Surrogate-model predictions

Calculations on a film of Ti(0001) [P6₃/mmc] on WB₂(0001) [P6₃/mmc] with surrogate r²SCAN+rVV10 yield a work of separation of 7.68 J/m².

With surrogate r²SCAN+rVV10, we obtain for Pm-3m TmMg(100) on I4/mcm Ta2B(001) a work of separation of 3.51 J/m².

With surrogate r²SCAN+rVV10, we obtain for a film of Hf₃Te₂(001) [I4/mmm] on TaNi₂(001) [I4/mmm] a work of separation of 1.38 J/m².

Calculations on a film of NbB₂(101̄1) [P6/mmm] on MgO(100) [Fm3̄m] with surrogate r²SCAN+rVV10 (remark: this method failed a lab check: work of separation) yield a work of separation of 0.86 J/m².

Calculations on a film of HfH₂(112) [I4/mmm] on BaBr₂(001) [Pnma] with surrogate r²SCAN+rVV10 (remark: this method failed a lab check: work of separation) yield a work of separation of 0.65 J/m².

Calculations on a film of ZrSi(001) [Cmcm] on ScTaO₄(010) [P2/c] with surrogate r²SCAN+rVV10 (remark: this method failed a lab check: work of separation) yield a work of separation of 1.16 J/m².

Calculations on I4/mmm Mn2Au(001) on Fm-3m NaCl(100) with surrogate r²SCAN+rVV10 (remark: this method failed a lab check: work of separation) yield a work of separation of 0.42 J/m².

With surrogate r²SCAN+rVV10, we obtain for a film of ScNi₂(111) [Fd3̄m] on CrB(111) [Cmcm] a work of separation of 4.48 J/m².

Calculations on a film of TiSe(101̄0) [P6₃/mmc] on LiTl(100) [Pm3̄m] with surrogate r²SCAN+rVV10 yield a work of separation of 0.95 J/m².

With surrogate r²SCAN+rVV10, we obtain for a film of Mg₂NF(001) [I4₁/amd] on Ba₂CaWO₆(110) [I4/m] a work of separation of 2.27 J/m².

Calculations on a film of ThCl₄(100) [I4₁/amd] on MgI₂(0001) [P3̄m1] with surrogate r²SCAN+rVV10 yield a work of separation of 0.17 J/m².

Calculations on a film of TaN(112̄0) [P6̄m2] on Al₂O₃(011̄2) [R3̄c] with surrogate r²SCAN+rVV10 (remark: this method failed a lab check: work of separation) yield a work of separation of 1.8 J/m².

Calculations on a film of Ti₃InN(100) [Pm3̄m] on PbCl₂(100) [Pnma] with surrogate r²SCAN+rVV10 (remark: this method failed a lab check: work of separation) yield a work of separation of 1.46 J/m².

Calculations on a film of YIr₂(100) [Fd3̄m] on TbHg(100) [Pm3̄m] with surrogate r²SCAN+rVV10 yield a work of separation of 4.11 J/m².

Calculations on I4/mmm ZrAl3(001) on Pm-3m PaIr3(100) with surrogate r²SCAN+rVV10 yield a work of separation of 6.58 J/m².

With surrogate r²SCAN+rVV10, we obtain for Be(0001) deposited on Y-terminated YB₂(112̄1) (remark: this method has passed no lab check, and failed one on pairs that react) a work of separation of 1.71 J/m².

With surrogate r²SCAN+rVV10, we obtain for a film of YCu₅(101̄0) [P6/mmm] on MnTe(0001) [P6₃/mmc] (remark: this method failed a lab check: work of separation) a work of separation of 1.5 J/m².

With surrogate r²SCAN+rVV10, we obtain for Pm-3m PbTiO3(110) on R-3m KYS2(10-14) a work of separation of 1.06 J/m².

With surrogate r²SCAN+rVV10, we obtain for In(101) deposited on RhSi(001) (remark: this method has passed no lab check, and failed one on pairs that react) a work of separation of 1.73 J/m².

With surrogate r²SCAN+rVV10, we obtain for Li(110) deposited on V-terminated SrVO₃(001) (remark: this method has passed no lab check, and failed one on pairs that react) a work of separation of 2.18 J/m².

Calculations on Y(0001) deposited on HfN(110) with surrogate r²SCAN+rVV10 (remark: this method has passed no lab check, and failed one on pairs that react) yield a work of separation of 3.56 J/m².

Calculations on a film of Co₂FeAl(100) [Fm3̄m] on ZrO₂(001) [P4₂/nmc] with surrogate r²SCAN+rVV10 (remark: this method failed a lab check: work of separation) yield a work of separation of 1.8 J/m².

With surrogate r²SCAN+rVV10, we obtain for a film of NbSe₂(0001) [P6₃/mmc] on CdF₂(111) [Fm3̄m] (remark: this method failed a lab check: work of separation) a work of separation of 0.28 J/m².

With surrogate r²SCAN+rVV10, we obtain for Fm-3m ScS(100) on Pnma Ni3B(010) a work of separation of 2.73 J/m².

Calculations on a film of TaN(101̄1) [P6̄m2] on MnPd(110) [P4/mmm] with surrogate r²SCAN+rVV10 yield a work of separation of 3.7 J/m².

Calculations on Cu(001) deposited on Mo₂N(100) with surrogate r²SCAN+rVV10 (remark: this method has passed no lab check, and failed one on pairs that react) yield a work of separation of 2.96 J/m².

With surrogate r²SCAN+rVV10, we obtain for P63/mmc V2AlC(10-10) on I-42m Cu2ZnGeSe4(101) (remark: this method failed a lab check: work of separation) a work of separation of 1.58 J/m².

Calculations on Cmcm HfTe5(010) on P63mc CdS(0001)B with surrogate r²SCAN+rVV10 (remark: this method failed a lab check: work of separation) yield a work of separation of 0.32 J/m².

Calculations on a film of TiAl(101) [P4/mmm] on BaMg₂Sb₂(0001) [P3̄m1] with surrogate r²SCAN+rVV10 (remark: this method failed a lab check: work of separation) yield a work of separation of 1.41 J/m².

Calculations on a film of Pd₇Se₄(010) [P2₁2₁2] on CaZnF₄(001) [I4₁/a] with surrogate r²SCAN+rVV10 (remark: this method failed a lab check: work of separation) yield a work of separation of 0.42 J/m².

Calculations on a film of AlO₂H(100) [Pnma] on AuBr(001) [P4₂/ncm] with surrogate r²SCAN+rVV10 yield a work of separation of 0.23 J/m².

Calculations on a film of TiN(100) [Fm3̄m] on Cs(100) [Im3̄m] with surrogate r²SCAN+rVV10 yield a work of separation of 0.35 J/m².